Estimates for ideal, clean interfaces

* Nb(110) (Im-3m)/NdSb(100) (Fm-3m) stack: surrogate r²SCAN+rVV10 work of separation 2.17 J m-2
* Au(111) (Fm-3m)/HfGe2(010) (Cmcm) stack: surrogate r²SCAN+rVV10 work of separation 2.63 J m-2
* CuInS2(101) (I-42d)/Na2Te(111) (Fm-3m) stack: surrogate r²SCAN+rVV10 work of separation 0.36 J m-2
* Ca(111)/Li-ended LiAlO2(101) (γ-LiAlO2 structure): surrogate r²SCAN+rVV10 (remark: this method failed a lab check: a work of adhesion's change between two substrates) work of separation 0.72 J m-2
* IrSi(010) (Pnma)/Nb6C5(11-1) (C2/m) stack: surrogate r²SCAN+rVV10 work of separation 3.46 J m-2
* ZrSi2(001) (Cmcm)/La(111) (Fm-3m) stack: surrogate r²SCAN+rVV10 work of separation 2.65 J m-2
* P4/nmm TmOI(001) on P212121 BeO2H2(011): surrogate r²SCAN+rVV10 work of separation 0.22 J m-2
* Nb(110) (Im-3m)/PtAl(111) (P2_13) stack: surrogate r²SCAN+rVV10 work of separation 4.26 J m-2
* LiZn(111) (Fd-3m)/Ga2O3(01-12) (R-3c) stack: surrogate r²SCAN+rVV10 (remark: this method failed a lab check: work of separation) work of separation 1.74 J m-2
* In(101) (I4/mmm)/TbMg(100) (Pm-3m) stack: surrogate r²SCAN+rVV10 work of separation 2.27 J m-2
* NiMnSb(111) (F-43m)/NiB(010) (Cmcm) stack: surrogate r²SCAN+rVV10 work of separation 3.08 J m-2
* Pd(111) (Fm-3m)/ZrRh3(110) (Pm-3m) stack: surrogate r²SCAN+rVV10 work of separation 3.99 J m-2
* KPrO2(10-14) (R-3m)/RbSmO2(10-14) (R-3m) stack: surrogate r²SCAN+rVV10 work of separation 1.31 J m-2
* LaRh(001) (Cmcm)/InTe(100) (Fm-3m) stack: surrogate r²SCAN+rVV10 work of separation 1.73 J m-2
* ScPd3(111) (Pm-3m)/TaO2(101) (P4_2/mnm) stack: surrogate r²SCAN+rVV10 work of separation 2.76 J m-2
* Hf(10-11) (P6_3/mmc)/YB2(11-20) (P6/mmm) stack: surrogate r²SCAN+rVV10 work of separation 3.56 J m-2
* HfO2(001) (P4_2/nmc)/Sb2Te2Se(0001) (R-3m) stack: surrogate r²SCAN+rVV10 work of separation 0.33 J m-2
* Nb2AlC(0001) (P6_3/mmc)/Rb2PtCl6(111) (Fm-3m) stack: surrogate r²SCAN+rVV10 (remark: this method failed a lab check: work of separation) work of separation 2.12 J m-2
* P6/mmm SrAg5(11-21) on P63/mmc PtSb(10-10): surrogate r²SCAN+rVV10 work of separation 1.5 J m-2
* NiAl(111) (Pm-3m)/GeS2(001) (P2_1/c) stack: surrogate r²SCAN+rVV10 (remark: this method failed a lab check: work of separation) work of separation 1.36 J m-2
* Os(0001)/YVO4(110) (zircon structure): surrogate r²SCAN+rVV10 (remark: this method failed a lab check: a work of adhesion's change between two substrates) work of separation 1.08 J m-2
* Na(110)/LaPO4(001) (monazite structure): surrogate r²SCAN+rVV10 (remark: this method failed a lab check: a work of adhesion's change between two substrates) work of separation 0.65 J m-2
* YCu5(10-10) (P6/mmm)/Ni3C(11-23) (R-3c) stack: surrogate r²SCAN+rVV10 work of separation 3.79 J m-2
* LaPb3(111) (Pm-3m)/RbLuO2(0001) (R-3m) stack: surrogate r²SCAN+rVV10 (remark: this method failed a lab check: work of separation) work of separation 0.43 J m-2
* NbRh3(100) (Pm-3m)/InGaP2(001) (P-4m2) [zincblende (100)] stack: surrogate r²SCAN+rVV10 (remark: this method failed a lab check: work of separation) work of separation 3.91 J m-2
* PtIn2(110) (Fm-3m)/Ag2GeO3(011) (P2_12_12_1) stack: surrogate r²SCAN+rVV10 (remark: this method failed a lab check: work of separation) work of separation 1.88 J m-2
* Bi2Ru2O7(110) (Fd-3m)/CaCl2(010) (Pnnm) stack: surrogate r²SCAN+rVV10 (remark: this method failed a lab check: work of separation) work of separation 0.71 J m-2
* PdHg(111) (P4/mmm)/RuSb2(110) (Pnnm) stack: surrogate r²SCAN+rVV10 (remark: this method failed a lab check: work of separation) work of separation 1.91 J m-2
* KLaO2(0001) (R-3m)/CaHCl(001) (P4/nmm) stack: surrogate r²SCAN+rVV10 work of separation 0.13 J m-2
* Co(0001)/YB-ended YB2(11−21) (aluminium diboride structure): surrogate r²SCAN+rVV10 (remark: this method has passed no lab check, and failed one on pairs that react) work of separation 3.87 J m-2
* ThP(100) (Fm-3m)/YCuO2(11-20) (P6_3/mmc) stack: surrogate r²SCAN+rVV10 (remark: this method failed a lab check: work of separation) work of separation 1.68 J m-2
* P63/mmc Ti3Al(0001) on Fm-3m K2SiF6(111): surrogate r²SCAN+rVV10 (remark: this method failed a lab check: work of separation) work of separation 0.42 J m-2